Surrogate-model predictions

compound  functional  work of separation [J/m²]
P-3m1 Ni2In3(10-10) grown on Cmcm NiB(010)  surrogate r²SCAN+rVV10  2.68